Estimates from a network trained on simulations for real and hypothetical materials (not first-principles results)

[ML-r²SCAN+rVV10 with HSE06 band edges] Cu(111) coating on Sn-ended CaSnO₃(010): electron Schottky barrier = 1.44 eV